Estimates, from a fitted model

# ML-estimated elastic constant C44 [GPa]; ML-estimated shear modulus G [gigapascals]
FeCoPt: 98, 73
Co0.59Ni0.41: 101, 80
Se0.8S0.2: 14.2, 9
As2PN2Cl15: 4.66, 4.4
TaCo: 92, 90
GeNF: 52, 51
CaVO4: 32.1, 37
ScP0.84In0.16Au2: 42.7, 32
Cr0.9Ti0.1O2: 110, 100
Ba0.24Sr0.16Ca0.1La0.5FeO3: 91, 79
Cs0.1Na0.9I: 6.5, 7.8
ordered Rb1.5Li0.5MnCrO6: 14.3, 18
LuCo2B2C: 60, 80
Hg2RuBr5: 9.2, 8
Hf0.8Sm0.2O1.909: 83, 90
Y0.6Nd0.4: 20.3, 19
VCu1.92Pd0.08Sn: 74, 42
MnTlCl3: 13.3, 14
Y0.19Ca0.81: 15.1, 10
YbZr12: 34.8, 34
Ti0.8V0.2: 44.1, 34
Mn0.06Ti0.94: 46.4, 42
Al0.85In0.15: 20.5, 22
Ho3NaI9Cl: 7.4, 7.7
gold monofluoride: 6.0, 6.8
CsBrBa5V2O10: 24.6, 23
BaCr3Cl11: 10.2, 12
Pr4RhSn: 22.9, 22
Mg2Sn0.25Si0.75: 45.1, 44
Ba2H3Cl: 18.1, 19
TiC0.455N0.455: 204, 200